ML-r2SCAN meta-GGA gives Y3MgAl2 (01-12) (R-3) an energy of nitrogen adsorption with the regularized-restored SCAN (r²SCAN) functional of -2.6 eV.
ML-RPBE gives the (001) surface of LaAgNi2Si2 (Pnma) an adsorption energy of atomic chlorine at the GGA-RPBE level of -2.0 eV.